These calculated values have been blurred a little, so none is exact.

Approximate HSE06 + SOC predicts the VBM of the first layer relative to the second layer for the AlAs1−xPx (x = 0.25)/InxGa1−xP (x = 0.125) interface (substrate: Al0.4375Ga0.5625As(001)) to be -0.33 eV.
The approximate HSE06 migration energy for two-dimensional diffusion in the (0 0 1) plane for vacancy-mediated S diffusion on the O sublattice in OZn (P63mc, wurtzite, +2 charge state) is 1.7 eV.
When Ca on Y's site next to F on O's site in cubic Y2O3 (Ia-3) is treated with approximate r2SCAN, the relative energy of the most stable configuration found at 4.33 Å separation (q = 0, closest pair set to zero) is about 0.31 eV.
For tetragonal Hf2Si(211)/cubic GaN(110) (remark: this method failed a lab check: a barrier's change between two metals on one substrate), the approximate r2SCAN+rVV10 with HSE06 band edges p-type barrier height is 2.29 eV.
For the MgS/HgxMg1−xS (x = 0.5) interface (substrate: GaAs(001)), the VBM of the first layer relative to the second layer expected from approximate HSE06 + SOC is -1.0 eV.
Applied to the Ru (10-13) grain boundary with substitutional S at both the loose and tight sites in a 2-fold supercell, approximate r2SCAN (Ansatz, relaxing) gives the grain boundary segregation energy per defect as about -0.8 eV.
The charge-state transition level (3+/+) referenced to the VBM obtained with approximate PBE0 for a vacant O site adjacent to a H interstitial in monoclinic HfO2 (remark: the atom fills the vacancy) is about 2.50 eV.
For Na interstitial migration in HfO4Zr (Pc, ordered ferroelectric, +1 charge state), approximate HSE06 gives the migration barrier along [1 0 0] as about 2.07 eV.
Turning to P on Si's site next to interstitial H in α-quartz SiO2 (P3221) (remark: the host may rearrange around P_Si–H_i(-2)), the approximate HSE06 metastable charge-state transition level (-/2-) under the CBM amounts to about 0.67 eV.
Based on approximate r2SCAN, the association energy (Ca_Ga^{-} + Li_Ga^{2-} → (Ca_Ga-Li_Ga)^{3-}, positive = bound) for a substitutional Ca impurity at the Ga site adjacent to a substitutional Li impurity at the Ga site in beta-Ga2O3 (C2/m) is estimated at -0.64 eV.
Entry for a film of Mo3Si on HfSiO4 (remark: a learned potential made the glass): approximate r2SCAN unrelaxed W_sep = 1.40 J m-2.
Applied to the GaAs(001)–Fe interface (remark: this method failed a lab check: a barrier's change between two contacts on one III–V crystal; this method failed a lab check: a barrier's change between two nitrides or other such compounds on Si or Ge), approximate r2SCAN with HSE06 band edges gives the n-type barrier height as 0.4 eV.
In this work, the association energy (N_O^{2+} + Nb_Hf^{+} → (N_O-Nb_Hf)^{3+}, positive = bound) for N on O's site next to Nb on Hf's site in monoclinic HfO2 (P21/c) at the approximate HSE06 level is -0.37 eV.
The approximate r2SCAN number for the barrier to long-range migration in three dimensions of Ti interstitial migration in GeO2 (P3121, α-quartz, +2 charge state) (remark: At the highest saddle the closed shell isn't the lowest electronic state) is about 2.4 eV.
With the approximate r2SCAN+rVV10 with HSE06 band edges functional, the VBM of the film relative to the substrate for P21/c La2Si2O7(011) on Pmc21 AlGaN2(100) [wurtzite (11-20)] works out to about -1.51 eV.
With approximate r2SCAN+rVV10, the work of separation for tetragonal TaO2(100) on top of cubic MgAg(110) is about 0.17 J m-2.
Modelling orthorhombic AlInN2(010) [wurtzite (10-10)] on a 4H SiC(11-20) substrate with approximate r2SCAN+rVV10 with HSE06 band edges, one finds that the CBM of the film relative to the substrate is -1.1 eV.
Going by approximate HSE06, the association energy (neutral pair from neutral constituents, positive = bound) for a substitutional Ge impurity at the Y site adjacent to a H interstitial in cubic O3Y2 (Ia-3) should be about 2.8 eV.
